Surrogate-model predictions

According to estimated r2SCAN+rVV10, cubic Si(110) covered by cubic Co₂MnGa(110) (remark: this method failed a lab check: work of separation) has a work per unit area to separate the interface into two free surfaces of 3.56 J m⁻².

At the estimated r2SCAN+rVV10 level, Pm-3m KHgF3(110) on Cmc21 Bi2SiO5(110) shows a work per unit area to separate the interface into two free surfaces of 0.58 J m⁻².

According to estimated r2SCAN+rVV10, hexagonal Sc₅Ge₃(101̄0) covered by cubic LaH₂(110) has a work per unit area to separate the interface into two free surfaces of 1.63 J m⁻².

According to estimated r2SCAN+rVV10, antiperovskite Ti₃InN(110) covered by β-Mo₂N(101) has a work per unit area to separate the interface into two free surfaces of 4.86 J m⁻².

At the estimated r2SCAN+rVV10 level, fcc Al(110) covered by cubic ScPd₃(100) shows a work per unit area to separate the interface into two free surfaces of 3.53 J m⁻².

According to estimated r2SCAN+rVV10, P4/mmm TaRu(110) on R-3m Sb(0001) has a work per unit area to separate the interface into two free surfaces of 2.04 J m⁻².

At the estimated r2SCAN+rVV10 level, orthorhombic CaTiO₃(100) covered by rhombohedral LaCuO₃(011̄2) (remark: this method failed a lab check: work of separation) shows a work per unit area to separate the interface into two free surfaces of 1.28 J m⁻².

According to estimated r2SCAN+rVV10, Cmcm Nb2B3(010) on Pm-3m TmTl(110) has a work per unit area to separate the interface into two free surfaces of 3.1 J m⁻².

At the estimated r2SCAN+rVV10 level, zinc-blende BeTe(110) covered by cubic LaMg(110) (remark: this method failed a lab check: work of separation) shows a work per unit area to separate the interface into two free surfaces of 1.31 J m⁻².

At the estimated r2SCAN+rVV10 level, F-43m CdTe(111)B on Imm2 SrSi6N8(010) shows a work per unit area to separate the interface into two free surfaces of 0.7 J m⁻².

According to estimated r2SCAN+rVV10, antiperovskite Ti₃AlN(110) covered by hexagonal V₂AlC(0001) has a work per unit area to separate the interface into two free surfaces of 4.31 J m⁻².

According to estimated r2SCAN+rVV10, cubic CdS(110) covered by orthorhombic Sc₂S₃(001) has a work per unit area to separate the interface into two free surfaces of 0.61 J m⁻².

At the estimated r2SCAN+rVV10 level, I-4 Ni3P(110) on P6/mmm YCo5(0001) shows a work per unit area to separate the interface into two free surfaces of 3.45 J m⁻².

At the estimated r2SCAN+rVV10 level, Pm-3m TbZn(110) on F-43m GaSb(110) (remark: this method failed a lab check: work of separation) shows a work per unit area to separate the interface into two free surfaces of 1.75 J m⁻².

At the estimated r2SCAN+rVV10 level, trigonal HfSe₂(0001) covered by rhombohedral Th₃N₄(0001) shows a work per unit area to separate the interface into two free surfaces of 0.59 J m⁻².

At the estimated r2SCAN+rVV10 level, trigonal La₂O₃(011̄1) covered by tetragonal Cu₂ZnGeS₄(001) shows a work per unit area to separate the interface into two free surfaces of 0.86 J m⁻².

According to estimated r2SCAN+rVV10, orthorhombic PtSi(011) covered by hexagonal Tc(101̄1) has a work per unit area to separate the interface into two free surfaces of 3.91 J m⁻².

At the estimated r2SCAN+rVV10 level, I-42d ZnSnSb2(100) on Pnma YF3(010) shows a work per unit area to separate the interface into two free surfaces of 0.19 J m⁻².

At the estimated r2SCAN+rVV10 level, tetragonal NbP(103) covered by cubic MgAu(110) shows a work per unit area to separate the interface into two free surfaces of 1.76 J m⁻².

According to estimated r2SCAN+rVV10, P63/mmc Hf(10-11) on Fm-3m LaSe(100) has a work per unit area to separate the interface into two free surfaces of 1.71 J m⁻².

According to estimated r2SCAN+rVV10, tetragonal AcOBr(001) covered by cubic BaO(100) has a work per unit area to separate the interface into two free surfaces of 0.16 J m⁻².

At the estimated r2SCAN+rVV10 level, Al(111) on quartz-structured GeO₂(0001) (remark: this method failed a lab check: a work of adhesion's change between two substrates) shows a reversible work per unit area to separate the interface into two free surfaces of 0.32 J m⁻².

According to estimated r2SCAN+rVV10, cubic AlAs(100) covered by trigonal SrZn₂As₂(101̄1) has a work per unit area to separate the interface into two free surfaces of 1.07 J m⁻².

At the estimated r2SCAN+rVV10 level, orthorhombic Sr₃As₄(110) covered by orthorhombic PtGeSe(010) shows a work per unit area to separate the interface into two free surfaces of 0.99 J m⁻².